* Ir₅Th in P6/mmm, pair of Ir_Th and Th_Ir antisite defects, charge: 0: ML-r²SCAN swap energy ΔE_swap for two nearby atoms 5.00 eV
* CuMoO4 in P-1, Cu and Mo on each other's sites, charge: 0: ML-r²SCAN swap energy ΔE_swap for two nearby atoms 3.17 eV
* Al₉Fe₁₅Ho₂Zr₉ in C2/c, pair of Zr_Fe and Fe_Zr antisite defects, charge: 0: ML-r²SCAN swap energy ΔE_swap for two nearby atoms 1.35 eV
* GeAsTe3 in P-31m, As and Te on each other's sites, charge: 0: ML-r²SCAN+rVV10 swap energy ΔE_swap for two nearby atoms 0.53 eV
* Mn3Ga4 in C2/m, Mn and Ga on each other's sites, charge: 0: ML-r²SCAN swap energy ΔE_swap for two nearby atoms 0.84 eV
* Cr₆S₈Y in R3̄, pair of Y_S and S_Y antisite defects, charge: 0: ML-r²SCAN+rVV10 swap energy ΔE_swap for two nearby atoms 6.26 eV
* Co₂Ge₇La₃Sr₇ in P4̄3m, pair of Ge_La and La_Ge antisite defects, charge: 0: ML-r²SCAN swap energy ΔE_swap for two nearby atoms 2.96 eV
* Li3Y4Zn9In3S21 in P-1, Zn and S on each other's sites, charge: 0: ML-r²SCAN swap energy ΔE_swap for two nearby atoms 4.03 eV
* Ca₄GeSn₃ in Pmm2, pair of Sn_Ge and Ge_Sn antisite defects, charge: 0: ML-r²SCAN swap energy ΔE_swap for two nearby atoms 0.07 eV
* Y3Ag2Au in P4/mmm, Au and Y on each other's sites, charge: 0: ML-r²SCAN swap energy ΔE_swap for two nearby atoms 1.95 eV
* CdGe₂O₇Sr₂ in P4̄2₁m, pair of Cd_Ge and Ge_Cd antisite defects, charge: 0: ML-r²SCAN swap energy ΔE_swap for two nearby atoms 2.72 eV
* AlAsGe in P3m1, pair of Al_Ge and Ge_Al antisite defects, charge: 0: ML-r²SCAN swap energy ΔE_swap for two nearby atoms 0.94 eV
* LuSc3O6 in R-3, Lu and O on each other's sites, charge: 0: ML-r²SCAN swap energy ΔE_swap for two nearby atoms 9.58 eV
* Fe3N2 in R-3m, Fe and N on each other's sites, charge: 0: ML-r²SCAN swap energy ΔE_swap for two nearby atoms 5.46 eV
* O₃TiZn in P4mm, pair of Zn_Ti and Ti_Zn antisite defects, charge: 0: ML-r²SCAN swap energy ΔE_swap for two nearby atoms 0.78 eV
* Mo₅N₈V₂ in P31m, Mo–V exchange defect, charge: 0: ML-r²SCAN swap energy ΔE_swap for two nearby atoms -0.16 eV
* GeSrTa in P6̄m2, pair of Ta_Ge and Ge_Ta antisite defects, charge: 0: ML-r²SCAN swap energy ΔE_swap for two nearby atoms 2.67 eV
* KNaTe in Pnma, pair of K_Te and Te_K antisite defects, charge: 0: ML-r²SCAN+rVV10 swap energy ΔE_swap for two nearby atoms 4.39 eV
* BaZn3Ge2 in C2/m, Ba and Zn on each other's sites, charge: 0: ML-r²SCAN swap energy ΔE_swap for two nearby atoms 3.20 eV
* CoNbO₄ in P2/c, pair of Nb_O and O_Nb antisite defects, charge: 0: ML-r²SCAN swap energy ΔE_swap for two nearby atoms 10.24 eV
* CdMg₃Se₄ in P4̄3m, pair of Cd_Mg and Mg_Cd antisite defects, charge: 0: ML-r²SCAN+rVV10 swap energy ΔE_swap for two nearby atoms 0.00 eV
* Au₃P₄Sc₂ in P1̄, pair of Au_P and P_Au antisite defects, charge: 0: ML-r²SCAN swap energy ΔE_swap for two nearby atoms 1.42 eV
* AlZr3N2 in P63/mmc, Al and Zr on each other's sites, charge: 0: ML-r²SCAN swap energy ΔE_swap for two nearby atoms 2.62 eV
* Se₂Si₂Te in Cc, pair of Si_Te and Te_Si antisite defects, charge: 0: ML-r²SCAN+rVV10 swap energy ΔE_swap for two nearby atoms 3.07 eV
* ZrPt in Pm-3m, Pt and Zr on each other's sites, charge: 0: ML-r²SCAN swap energy ΔE_swap for two nearby atoms 1.71 eV
* W31N48 in P-31m, W and N on each other's sites, charge: 0: ML-r²SCAN swap energy ΔE_swap for two nearby atoms 7.99 eV
* In₃₁P₃₂V in P4̄3m, V–In exchange defect, charge: 0: ML-r²SCAN+rVV10 swap energy ΔE_swap for two nearby atoms 1.83 eV
* RuSbTe in P2₁/c, pair of Ru_Sb and Sb_Ru antisite defects, charge: 0: ML-r²SCAN+rVV10 swap energy ΔE_swap for two nearby atoms 4.66 eV
* AsC₂Y₄ in Cmcm, pair of C_As and As_C antisite defects, charge: 0: ML-r²SCAN swap energy ΔE_swap for two nearby atoms 1.91 eV
* MnPd14In in P4/mmm, In and Mn on each other's sites, charge: 0: ML-r²SCAN swap energy ΔE_swap for two nearby atoms -0.07 eV
* Zr6RuIr5 in P2/m, Zr and Ru on each other's sites, charge: 0: ML-r²SCAN swap energy ΔE_swap for two nearby atoms 1.03 eV
* AlB₅Ti₂ in R3̄m, pair of B_Al and Al_B antisite defects, charge: 0: ML-r²SCAN swap energy ΔE_swap for two nearby atoms 5.37 eV